ML-DFT (r2SCAN) gives CuAg6F12 (R-3, No. 148) a B/G of 4.69.

ML-r2SCAN+rVV10 predicts that ZrTiSe6 (Pm) has an elastic tensor component C12 of 20 GPa.

ML-DFT (r2SCAN) gives Sn2RhPt (Amm2) an ε_2 at 2 eV excluding the intraband (Drude) term of 18.3.

ML-DFT (r2SCAN) predicts that Al3Ir2RhHf3 (P-62m, No. 189) has a maximum plasma energy ħω_p of 5.10 eV.

ML-DFT (r2SCAN) predicts that LiGaGe (F-43m) has a phonon free energy F_ph(1000 K) of -334 meV/atom.

ML-DFT (r2SCAN) predicts that Au6Rh6Pt2NiSc3 (P-3m1, No. 164) has a ħω_p (intraband, unscreened) of 3.93 eV.

ML-r2SCAN+rVV10 with HSE06 band edges gives the point defect Ag_Cd in CdCu2SiTe2Se2 (Fmm2, No. 42) (growth conditions most conducive to defect formation) (remark: further charges may be stable) a ΔE_f(q = +1) with the Fermi energy at the VBM of 1.21 eV.

ML-DFT (r2SCAN) predicts that Sn2Fe10CrAs7 (P4/mbm, No. 127) has a reflectivity at 633 nm of 54.7 %.